Bi2Ir [C2/m, no. 12], (31-1) surface
functional: ML-r²SCAN+rVV10
surface energy σ: 0.7 J/m2

Ge9H11N3O2 [P-1]
functional: ML-r²SCAN+rVV10
hole effective mass mp*: 2.0 m₀